## Y2ZrCo10B4 (#139)
ML-r²SCAN results
C11: 306 GPa

## Ba2Pd4InSn3 (Imm2)
ML-r²SCAN results
C11: 101 GPa

## DyIrSi3 (I4mm)
ML-r²SCAN results
C11: 216 GPa

## CoGaVO4 (#74)
ML-r²SCAN results
C11: 316 GPa